A fitted model's guesses for known or invented materials (not simulated directly).

Calculations on the InAlAs (In fraction 0.125)/Al0.0625Ga0.9375As0.5625Sb0.4375 interface, pseudomorphic on GaAs(001) with ML-HSE06 with spin–orbit coupling (remark: this method failed a lab check) yield an electron barrier from the first layer into the second of 0.1 eV.
With ML-HSE06 with spin–orbit coupling, we obtain for the In0.375Ga0.625As0.3125Sb0.6875/AlGaSb (Al fraction 0.125) interface, pseudomorphic on InAs(001) (remark: this method failed a lab check) an electron barrier from the first layer into the second of 0.5 eV.
Calculations on InAs/Al0.4375Ga0.5625As0.5Sb0.5 on InP(001) with ML-HSE06 with spin–orbit coupling (remark: this method failed a lab check) yield an electron barrier from the first layer into the second of 1.1 eV.
With ML-HSE06 with spin–orbit coupling, we obtain for InP/In0.1875Al0.0625Ga0.75As0.75Sb0.25 on InP(001) (remark: this method failed a lab check) an electron barrier from the first layer into the second of -0.1 eV.
With ML-HSE06 with spin–orbit coupling, we obtain for Al0.9375Ga0.0625As0.0625P0.9375/Al0.75Ga0.25As0.125P0.875 on In0.5Al0.5P(001) (remark: this method failed a lab check) an electron barrier from the first layer into the second of 0.1 eV.
Calculations on the MgSSe (Se fraction 0.5625)/gallium antimonide interface, pseudomorphic on Zn0.125Cd0.875Se(001) with ML-HSE06 with spin–orbit coupling (remark: this method failed a lab check) yield an electron barrier from the first layer into the second of -0.3 eV.
With ML-HSE06 with spin–orbit coupling, we obtain for Ge/ZnS0.5Se0.125Te0.375 on GaAs0.1875P0.8125(001) (remark: this method failed a lab check) an electron barrier from the first layer into the second of 0.2 eV.
Calculations on the Hg0.625Cd0.375S0.125Te0.875/InAlSb (In fraction 0.8125) interface, pseudomorphic on CdS0.1875Te0.8125(110) with ML-HSE06 with spin–orbit coupling (remark: this method failed a lab check) yield an electron barrier from the first layer into the second of 0.6 eV.
With ML-HSE06 with spin–orbit coupling, we obtain for the Al0.125Ga0.875As0.625P0.375/ZnS0.375Se0.3125Te0.3125 interface, pseudomorphic on GaAs(110) (remark: this method failed a lab check) an electron barrier from the first layer into the second of -0.1 eV.
With ML-HSE06 with spin–orbit coupling, we obtain for the magnesium sulfide/Al0.375Ga0.625As0.5Sb0.5 interface, pseudomorphic on InP(110) (remark: this method failed a lab check) an electron barrier from the first layer into the second of -0.1 eV.
With ML-HSE06 with spin–orbit coupling, we obtain for the In0.6875Al0.125Ga0.1875As0.1875P0.8125/AlGaSb (Al fraction 0.4375) interface, pseudomorphic on InP(001) (remark: this method failed a lab check) an electron barrier from the first layer into the second of 0.5 eV.
With ML-HSE06 with spin–orbit coupling, we obtain for the germanium/GaAsP (P fraction 0.0625) interface, pseudomorphic on GaAs(001) (remark: this method failed a lab check) an electron barrier from the first layer into the second of 0.0 eV.